YAl0.25In0.75O3/PbHfO3 heterojunction (substrate: BiScO3(001))
functional: an ML model of a dielectric-dependent hybrid + SOC
remark: this method failed a lab check
valence band lineup (YAl0.25In0.75O3 measured from PbHfO3): -0.69 eV

Nb4YTe8 [P63/mmc], V_Te×, in the tellurium-rich limit
functional: ML-r2SCAN
formation energy: 3.10 eV

RhGaS3 [Pnma], Rh_i
functional: ML-HSE06
remark: further charges may be stable
acceptor level (0/-) above Ev: 1.73 eV

KNa2NpO4 [Fmmm]
functional: ML-r2SCAN
estimated band-gap energy: 1.15 eV

LaTiMg [I4/mmm]
functional: ML-LDA
rigidity modulus: 23.1 GPa

Pb2FeTaO6 [R3], calculated at 300 K
functional: ML-r2SCAN
isotopically pure lattice thermal conductivity: 1.90 W/m·K

AgBiP2S6 [P-1], F_S, in the growth regime where the defect forms most readily
functional: ML-r2SCAN+rVV10 with HSE06 band edges
remark: further charges may be stable
formation energy ΔEf with the Fermi level at the center of the bandgap: 0.54 eV

a-SiO2/a-HfO2 heterostructure with a ternary oxide interlayer of 75 cation% Ce and 25 cation% Tc
functional: ML-r2SCAN
remark: a learned potential made the glass; this method failed a lab check; the HfO2 is largely crystalline
shift in threshold voltage: -0.452 V

glassy Ge–Si–As–S (21 at.% Ge, 12 at.% Si, 17 at.% As and 50 at.% S)
functional: ML-r2SCAN+D3
remark: a learned potential made the glass
estimated bandgap energy with band tails omitted: 1.94 eV

In0.125Ga0.875N/AlN heterojunction (substrate: AlN(0001))
functional: ML-HSE06 + SOC
remark: this method failed a lab check
conduction band lineup (AlN measured from In0.125Ga0.875N): 1.72 eV

OTi [P4/mmm], V_Ti×, in the titanium-rich limit
functional: ML-r2SCAN
formation energy: 0.66 eV

Mn6Nb3InCuPd [R-3m]
functional: ML-r2SCAN
rigidity modulus: 67 GPa

ScIr3Al2 [P4/mmm]
functional: ML-r2SCAN
bulk modulus: 222 GPa

Sc3SiSe2 [C2/m]
functional: ML-r2SCAN
formation energy per atom: -1.55 eV/atom

BeTe [P63mc], H_i
functional: ML-HSE06
remark: further charges may be stable
donor level (+/0) above Ev: 0.67 eV

TiTa3O [P4/mmm]
functional: ML-PBEsol
estimated band-gap energy: 0.00 eV

VP [P63/mmc], (10-10) surface
functional: ML-RPBE
ΔE_CO* (RPBE): -0.83 eV

TiNbB4 [P6/mmm]
functional: ML-r2SCAN
bulk modulus: 281 GPa

AlP0.125Sb0.875/Cd0.3125Mg0.6875Se heterojunction (substrate: GaAs0.25Sb0.75(001))
functional: ML-HSE06 + SOC
remark: this method failed a lab check
conduction band lineup (Cd0.3125Mg0.6875Se measured from AlP0.125Sb0.875): -0.55 eV

KGaTe2 [I4/mcm]
functional: ML-r2SCAN+rVV10
lattice contribution to the thermal conductivity at 300 K (directional average, single isotope per element, r2SCAN + BTE): 2.03 W/m·K

AuOF [R-3], Pd on O's site
functional: ML-r2SCAN with HSE06 band edges
remark: further charges may be stable
acceptor level (0/-) above Ev: 2.74 eV

La7Ir2Se2 [Imm2], (011) surface
functional: ML-r2SCAN
surface energy σ: 0.70 J/m^2

Ac2O2(CO3) [Ama2]
functional: ML-r2SCAN
formation energy per atom: -3.02 eV/atom

Sr3Nb4O12F2 [R-3m]
functional: ML-HSE06
high-frequency relative permittivity: 4.29

α-W, dilute solid solution of silicon
functional: ML-r2SCAN
heat of solution ΔH_sol from the pure element: 0.53 eV

Bi2Ba2O2SeTe [P4mm], bismuth–barium anti-site defect pair, charge: 0
functional: ML-r2SCAN
energy cost of swapping two nearby atoms: 1.50 eV

glassy Si0.42B0.39Ge0.19Ox
functional: ML-r2SCAN+rVV10
remark: a learned potential made the glass
ρ: 2.39 g/cm3

monolayer GaSe on HfSiS
functional: ML-r2SCAN+rVV10 with HSE06 band edges
remark: this method failed a lab check
ΦBn: 1.40 eV

amorphous Si65La20Al15 oxide
functional: an ML model of a learned potential
ρ: 3.15 g/cm3

GaSb/Al0.4375Ga0.5625Sb heterojunction (substrate: InP(001))
functional: ML-HSE06 + SOC
remark: this method failed a lab check
conduction band lineup (Al0.4375Ga0.5625Sb measured from GaSb): -0.01 eV

Sr2Sc6O11 [Pnnm]
functional: ML-r2SCAN
average electron effective mass: 1.55 m_e

Y4Pt3Cu [Pm]
functional: ML-r2SCAN
formation energy per atom: -1.09 eV/atom